# Output of a DFT surrogate for real and hypothetical materials (not first-principles results)

amorphous Hf69Si25Ti6 oxide by ML-r2SCAN+rVV10 (remark: a learned potential made the glass) -> energy of formation from the elements -3.49 eV atom⁻¹